# Values estimated by a neural network for real and hypothetical materials

According to ML-r2SCAN meta-GGA, Ba2Pd4SnP3 (P-4m2) has a reflectance (550 nm) of 47.2 %.
According to ML-r2SCAN meta-GGA, RhNiMg2 (P4/mmm) has a reflectance (550 nm) of 60.4 %.
According to ML-r2SCAN meta-GGA, FeSiNi4IrPt4 (C2/m) has a reflectance (550 nm) of 64.3 %.
At the ML-r2SCAN meta-GGA level, SrCu4As3 (P4/mmm) shows a reflectance (550 nm) of 37.0 %.
According to ML-r2SCAN meta-GGA, Si4HfIr5 (P4/mmm) has a reflectance (550 nm) of 43.6 %.
At the ML-r2SCAN meta-GGA level, MgAg6Al6 (P6/mmm) shows a reflectance (550 nm) of 71.1 %.
At the ML-r2SCAN meta-GGA level, CaNi4Sb12 (Im-3) shows a reflectance (550 nm) of 58.8 %.
At the ML-r2SCAN meta-GGA level, La2Mg2NiSb (P21/m) shows a reflectance (550 nm) of 49.7 %.